Rough figures, taken from calculations and perturbed at random

| Compound | Space group | Case | Method | Remark | Binding energy (positive if they attract) (Fermi level at the host's own trapped hole's level) [eV] |
|---|---|---|---|---|---|
| o-HfO2 | Pca21 | Al_Hf-Sc_Hf | approximate HSE06 | the host may rearrange around Al_Hf–Sc_Hf(0); the host may rearrange around Al_Hf(+1); the host may rearrange around Sc_Hf(+1) | 0.87 |